MgZn3Hg6Te8Se2 (P-1), point defect v_Mg / ML-HSE06 (remark: further charges may be stable) / (0/-1) level relative to the valence band maximum 0.15 eV
amorphous Y0.88Ge0.07As0.05 alloy / ML-r2SCAN+rVV10 (remark: a learned potential made the glass) / Young's modulus (Y) 44.7 GPa